Estimated by a model fitted to DFT

| Crystal | Symmetry | Case | Functional | Result |
|---|---|---|---|---|
| diamond cubic Si | Fd-3m | interstitial Li next to interstitial vanadium (V, which isn't a vacancy) | estimated HSE | binding energy E<sub>b</sub> (isolated defects minus complex) for (Li<sub>i</sub>-vanadium<sub>i</sub>)<sup>+</sup> formed from Li<sub>i</sub><sup>+</sup> + vanadium<sub>i</sub><sup>0</sup> 0.4 eV |
| β-Ga2O3 | - | silicon in place of one oxygen atom paired with a Ni_i interstitial | surrogate HSE06 | binding energy (positive if they attract) (Fermi level at the conduction band's bottom) 1 eV |
| m-HfO2 | - | nearest-neighbour configuration of an interstitial Fe atom and Ti substituting for Hf | ML-predicted HSE06 | binding energy, neutral complex from neutral partners 0.66 eV |
| 4H-SiC | - | one Ti atom in place of a host Si atom adjacent to a single Cl interstitial | estimated HSE06 | complex binding energy, Ti_Si(-1) + Cl_i(+1) → Ti_Si–Cl_i(0) 1.59 eV |